Estimated by a model fitted to DFT

crystal  functional  remark  work of separation (WoS) [J m⁻²]
P-4m2 CdZnTe2(100) [zincblende (110)] on F-43m GaN(111)B  ML-predicted r²SCAN+rVV10  -  1.04
Fm-3m TbTe(100)/I-43m Ca₄Al₆O₁₃(100)  ML-predicted r²SCAN+rVV10  this method failed a lab check: work of separation  0.9
Fm-3m Xe(110)/I4/mmm Bi₂O₂Se(101)  ML-predicted r²SCAN+rVV10  -  0.18
Fddd RuAl₂(111)/Pn-3m SiC₂N₄(111)  ML-predicted r²SCAN+rVV10  -  1.33
I4/mcm CuAl₂(110)/I4/mcm Ta₅Si₃(110)  ML-predicted r²SCAN+rVV10  -  3.74
P6₃/mmc Ru₂B₃(10-11)/P6/mmm AlB₂(0001)  ML-predicted r²SCAN+rVV10  -  4.03
Pnma PtGe(001)/Fm-3m Cu(111)  ML-predicted r²SCAN+rVV10  -  2.52
P6₃/mcm Y₅Ge₃(10-10)/Cmcm YBO₃(100)  ML-predicted r²SCAN+rVV10  this method failed a lab check: work of separation  1.95